P63/mmc Al5C3N(0001) on Fm-3m Cs2SnCl6(111) by ML-r2SCAN+rVV10 (remark: this method failed a lab check) -> interface separation energy 0.30 J/m^2
P6₃/mmc gallium(II) sulfide (0001) deposited on I4mm BST50(110) [perovskite (100)] by ML-r2SCAN+rVV10 (remark: this method failed a lab check) -> interface separation energy 0.40 J/m^2
Fm3̄m titanium nitride (100) deposited on Pm3̄m PdCu₃(100) by ML-r2SCAN+rVV10 (remark: this method failed a lab check) -> interface separation energy 2.09 J/m^2
Fd3̄m magnesium indium sulfide (100) deposited on P6₃/mmc beryllium(0001) by ML-r2SCAN+rVV10 (remark: this method failed a lab check) -> interface separation energy 1.27 J/m^2
Im3̄m molybdenum(100) deposited on C2/c bismuth vanadate (010) by ML-r2SCAN+rVV10 (remark: this method failed a lab check) -> interface separation energy 2.58 J/m^2
C2/m Zn2V2O7(021) on R-3m CdCN2(01-12) by ML-r2SCAN+rVV10 (remark: this method failed a lab check) -> interface separation energy 0.70 J/m^2
Fm-3m ZrN(100) on P-6m2 InSe(0001) by ML-r2SCAN+rVV10 (remark: this method failed a lab check) -> interface separation energy 0.94 J/m^2
R3c zinc metastannate (112̄0) deposited on Pbcn MgTe₂O₅(010) by ML-r2SCAN+rVV10 (remark: this method failed a lab check) -> interface separation energy 1.45 J/m^2
Fm3̄m magnesium oxide (100) deposited on I4̄2d copper gallium diselenide (110) by ML-r2SCAN+rVV10 (remark: this method failed a lab check) -> interface separation energy 0.34 J/m^2
Cmcm BaPd(010) deposited on F4̄3m cadmium telluride (100) by ML-r2SCAN+rVV10 (remark: this method failed a lab check) -> interface separation energy 1.12 J/m^2
P6₃/mmc Ta₂AlC(0001) deposited on P3₂21 silica(101̄0) by ML-r2SCAN+rVV10 (remark: this method failed a lab check) -> interface separation energy 3.56 J/m^2
P4̄m2 AlInP₂(112) [zincblende (110)] deposited on R3m molybdenum disulfide (0001) by ML-r2SCAN+rVV10 (remark: this method failed a lab check) -> interface separation energy 0.25 J/m^2